Estimated by a model fitted to DFT

estimated HSE06 gives the first-neighbour pair formed by Ti substituting for Hf and Ta on the Hf sublattice in monoclinic HfO2 a binding energy (attraction positive) for Ta_Hf(0) + Ti_Hf(-1) → Ta_Hf–Ti_Hf(-1) of 0.12 eV.

estimated HSE06 predicts that Mg occupying one Si site as a nearest neighbour of one B atom in place of a host C atom in 4H-SiC has a binding energy (positive if they attract) (between neutral defects) of 1.4 eV.